* Sc₄Te₄S (space group I4/m), (001) surface plane: ML-DFT-r2SCAN E_surf 0.3 J/m²
* Sc₂Ir₄Ge₃As (space group P4̄m2): ML-DFT-r2SCAN K0 179 GPa
* orthorhombic GeS(100)/tetragonal CuInS₂(103) heterointerface: ML-r²SCAN+rVV10 with HSE06 band edges VBO (GeS − CuInS₂) 0.1 eV
* (SiO₂)₀.₅₄₅(TiO₂)₀.₂₈₉(B₂O₃)₀.₀₇(HfO₂)₀.₀₉₆ glass: ML-r²SCAN+rVV10 (remark: a learned potential made the glass) density 3.1 g/cc
* monoclinic La₂Si₂O₇(011)/rhombohedral GeSb₂Te₄(0001): ML-r²SCAN+rVV10 (remark: this method failed a lab check) work of separation 0.3 J/m²
* AgZnF₆ (space group R3̄): ML-DFT-r2SCAN effective hole mass 2.7 m_0
* C₇H₈ClNO₃S (space group Cc): ML-DFT-HSE06 electronic dielectric constant 2.7
* barium thioaluminate (space group Cccm): ML-r²SCAN+rVV10 (remark: without LO-TO splitting) highest Γ-point phonon frequency 517 cm-1
* Ra₂PtZrO₆ (space group Fm3̄m), K substitutional on Ra: an ML model of the study of a defect (r²SCAN+rVV10, against HSE06's band edges, with one trapped carrier's self-interaction removed) (remark: further charges may be stable) defect formation energy (DFE) with EF at the center of the band gap, under defect-favoring growth conditions -0.3 eV
* Mg₃Hg₃Se₄Cl₄ (space group I4₁/amd): ML-r²SCAN+rVV10 (remark: without LO-TO splitting) highest Γ-point phonon frequency 330 cm-1
* BiCrO₄F (space group Cc), (010) surface plane, from the bulk band edges: ML-DFT-r2SCAN ionization potential 8.3 eV
* Fe(110)/1L GaTe junction: ML-r²SCAN+rVV10 with HSE06 band edges (remark: this method failed a lab check) ΦBn 0.6 eV
* ScAg₄ on β-Ga₂O₃(100): ML-DFT-r2SCAN interfacial energy per unit area (γ_int) -2.2 J/m²
* Ti₆Ga₂Cu₄Rh (space group Cm), (110) surface plane: ML-DFT-r2SCAN r²SCAN adsorption energy of H₂O -1.0 eV
* (SiO₂)₀.₇₈₈(Y₂O₃)₀.₁₀₉(B₂O₃)₀.₁₀₃ glass: ML-r²SCAN+rVV10 (remark: a learned potential made the glass) Young modulus 64 GPa
* Ga₅Ge (space group Cmmm): ML-DFT-PBEsol K0 60 GPa
* amorphous Sb92La8 oxide: ML-DFT-r2SCAN (remark: a learned potential made the glass) ΔEf -1.9 eV/atom
* Sr₃CuInO₆ (space group C2/c), (010) surface plane: ML-r²SCAN+U E_surf 1.0 J/m²
* bismuth indate (space group Pnma), (100) surface plane, from the bulk band edges: ML-r²SCAN+U ionization potential 6.2 eV
* SrSi on AlGaN2(10-10): ML-DFT-r2SCAN interfacial energy per unit area (γ_int) 1.0 J/m²
* CuCoF₃ (space group Pmn2₁): ML-r²SCAN+U predicted electronic band gap 1.0 eV
* CeSnTl (space group P-62m): ML-DFT-r2SCAN Drude plasma energy ħΩ_p 1.7 eV
* PtI3 (space group R-3): ML-r²SCAN+rVV10 shear modulus μ 12 GPa
* Ir₂CrGe (space group I4/mmm): ML-r²SCAN+rVV10 formation energy from the elements -0.3 eV/atom